# ML estimates

triclinic disilver dimolybdate (P-1, no. 2), H_i center by ML-r²SCAN with HSE06 band edges (remark: further charges may be stable) → transition level above valence band (+1/0) 2.31 eV
orthorhombic palladium(IV) oxide (Pbca, no. 61), Pd_i center by ML-HSE (remark: further charges may be stable) → transition level above valence band (+1/0) 1.14 eV